Calculated results with some random noise added

With approximate HSE06, we obtain for the Hf_{Al}–V_{Al} complex in theta-Al2O3 an Eb for (Hf_{Al}–V_{Al})⁰ from Hf_{Al}⁺ + V_{Al}⁻ (energy cost of separating the pair) of 0.8 eV. Calculations on the Nb_{Zr}–Sr_{Zr} complex in monoclinic O2Zr (#14) with approximate HSE06 yield an Eb for (Nb_{Zr}–Sr_{Zr})³⁻ from Nb_{Zr}⁻ + Sr_{Zr}²⁻ (energy cost of separating the pair) of 0.03 eV. With approximate HSE06, we obtain for the Al_{Zn}–Na_{Zn} complex in wurtzite OZn (#186) (remark: a level of Na_Zn may be missing) an Eb for (Al_{Zn}–Na_{Zn})⁰ from Al_{Zn}⁺ + Na_{Zn}⁻ (energy cost of separating the pair) of 0.21 eV. With approximate HSE06, we obtain for Al on Si's site next to interstitial Na in alpha-quartz SiO2 (P3221) an Eb for neutral defects (energy cost of separating the pair) of 7.35 eV. Calculations on In on Sn's site next to Na on Sn's site in alpha-SnO (P4/nmm) with approximate HSE06 yield an Eb for Fermi level at the valence band maximum (energy cost of separating the pair) of 0.15 eV. Calculations on Nb on W's site next to a vacancy of S in 2H-WS2 (P63/mmc) with approximate HSE06 yield an Eb for Fermi level at the conduction band minimum (energy cost of separating the pair) of -0.16 eV. Calculations on the Sc_{Hf}–Ta_{Hf} complex in HfO4Zr (#7) (an ordered alloy) with approximate HSE06 yield an Eb for neutral defects (energy cost of separating the pair) of 3.86 eV. With approximate HSE06, we obtain for the O_{i}–O_{i} complex in monoclinic HfO2 (#14) an Eb for (O_{i}–O_{i})⁺ from O_{i}⁰ + O_{i}⁺ (energy cost of separating the pair) of -0.16 eV. With approximate HSE06, we obtain for the Al_{Ga}–Sn_{Ga} complex in beta-Ga2O3 (#12) an Eb for (Al_{Ga}–Sn_{Ga})⁺ from Al_{Ga}⁰ + Sn_{Ga}⁺ (energy cost of separating the pair) of -0.08 eV. Calculations on Pt on Si's site next to Sn on Si's site in diamond cubic Si (Fd-3m) with approximate HSE06 yield an Eb for Fermi level at the valence band maximum (energy cost of separating the pair) of 0.06 eV. With approximate HSE06, we obtain for the N_{C}–V_{Si} complex in β-CSi (remark: v_Si can rearrange into a lower defect) an Eb for neutral defects (energy cost of separating the pair) of 2.41 eV. With approximate HSE06, we obtain for the Na_{Ca}–V_{Ca} complex in fluorite CaF2 (remark: the host may rearrange around Na_Ca–v_Ca(0); the host may rearrange around v_Ca(0)) an Eb for (Na_{Ca}–V_{Ca})⁰ from Na_{Ca}⁰ + V_{Ca}⁰ (energy cost of separating the pair) of 1.5 eV. Calculations on the As_{Si}–P_{Si} complex in zinc-blende GeSi (an ordered alloy) with approximate HSE06 (remark: As_Si–P_Si can rearrange into a lower defect; P_Si(+1) can rearrange into a lower defect) yield an Eb for (As_{Si}–P_{Si})²⁺ from As_{Si}⁺ + P_{Si}⁺ (energy cost of separating the pair) of -0.45 eV. With approximate HSE06, we obtain for the V_{O}–V_{O} complex in cubic O3Sc2 (#206) an Eb for (V_{O}–V_{O})⁰ from V_{O}⁰ + V_{O}⁰ (energy cost of separating the pair) of -0.54 eV. With approximate HSE06, we obtain for the In_{Cd}–Na_{Cd} complex in cubic CdTe an Eb for (In_{Cd}–Na_{Cd})⁰ from In_{Cd}⁺ + Na_{Cd}⁻ (energy cost of separating the pair) of 0.74 eV. Calculations on the C_{Ge}–Sn_{Ge} complex in diamond-cubic Ge (#227) with approximate HSE06 yield an Eb for Fermi level at the valence band maximum (energy cost of separating the pair) of 0.57 eV. Calculations on the Al_{La}–F_{O} complex in A-type La2O3 with approximate HSE06 (remark: a level of F_O(0) may be missing) yield an Eb for neutral defects (energy cost of separating the pair) of 1.12 eV. With approximate HSE06, we obtain for the C_{N}–H_{i} complex in c-BN an Eb for neutral defects (energy cost of separating the pair) of 5.18 eV. Calculations on the Si_{Ga}–Zn_{Ga} complex in wurtzite GaN with approximate HSE06 yield an Eb for (Si_{Ga}–Zn_{Ga})⁰ from Si_{Ga}⁺ + Zn_{Ga}⁻ (energy cost of separating the pair) of 0.24 eV. With approximate HSE06, we obtain for the Si_{Ge}–V_{Ge} complex in argutite (GeO2) (remark: Si_Ge–v_Ge can rearrange into a lower defect; v_Ge can rearrange into a lower defect) an Eb for (Si_{Ge}–V_{Ge})²⁻ from Si_{Ge}⁰ + V_{Ge}²⁻ (energy cost of separating the pair) of 0.05 eV. Calculations on the Ga_{As}–Te_{As} complex in zinc-blende AsGa with approximate HSE06 yield an Eb for Fermi level in the middle of the gap (energy cost of separating the pair) of 0.51 eV. With approximate HSE06, we obtain for O on N's site next to Sc on Al's site in wurtzite AlN (P63mc) an Eb for (O_{N}–Sc_{Al})⁺ from O_{N}⁺ + Sc_{Al}⁰ (energy cost of separating the pair) of 0.04 eV. Calculations on the N_{O}–W_{In} complex in bixbyite In2O3 (#206) with approximate HSE06 yield an Eb for Fermi level at the conduction band minimum (energy cost of separating the pair) of 2.05 eV. Calculations on the Be_{Ga}–V_{Ga} complex in GaSb-I with approximate HSE06 yield an Eb for Fermi level in the middle of the gap (energy cost of separating the pair) of -0.53 eV. With approximate HSE06, we obtain for the F_{O}–V_{O} complex in cubic O3Y2 (remark: F_O–v_O(-1) has rearranged away from the named sites) an Eb for (F_{O}–V_{O})⁻ from F_{O}⁻ + V_{O}⁰ (energy cost of separating the pair) of -0.11 eV. Calculations on the Hf_{Si}–V_{Si} complex in β-N4Si3 with approximate HSE06 (remark: the host may rearrange around Hf_Si–v_Si(-2); Hf_Si–v_Si can rearrange into a lower defect; v_Si can rearrange into a lower defect) yield an Eb for (Hf_{Si}–V_{Si})²⁻ from Hf_{Si}⁰ + V_{Si}²⁻ (energy cost of separating the pair) of 1.67 eV. Calculations on the F_{O}–P_{Si} complex in HfO4Si (#141) with approximate HSE06 (remark: some electrons of F_O–P_Si(-6) may be the host's own; F_O–P_Si(-6) may not be converged; the host may rearrange around F_O–P_Si(-6); the host may rearrange around F_O(-1); some electrons of P_Si(-5) may be the host's own; P_Si(-5) may not be converged) yield an Eb for Fermi level at the conduction band minimum (energy cost of separating the pair) of 1.2 eV. With approximate HSE06, we obtain for the Cl_{S}–V_{Mo} complex in molybdenite (MoS2) (#194) (remark: Cl_S–v_Mo(-3) may not be converged; v_Mo(-3) may not be converged) an Eb for (Cl_{S}–V_{Mo})³⁻ from Cl_{S}⁰ + V_{Mo}³⁻ (energy cost of separating the pair) of 1.83 eV. With approximate HSE06, we obtain for the P_{C}–P_{C} complex in C (#227) an Eb for (P_{C}–P_{C})²⁺ from P_{C}⁺ + P_{C}⁺ (energy cost of separating the pair) of -2.48 eV. Calculations on Hf on Al's site next to a vacancy of O in rhombohedral LaAlO3 (R-3c) with approximate HSE06 yield an Eb for neutral defects (energy cost of separating the pair) of 0.37 eV. Calculations on the Mg_{In}–Zn_{In} complex in zinc-blende InP with approximate HSE06 yield an Eb for (Mg_{In}–Zn_{In})²⁻ from Mg_{In}⁻ + Zn_{In}⁻ (energy cost of separating the pair) of -0.43 eV.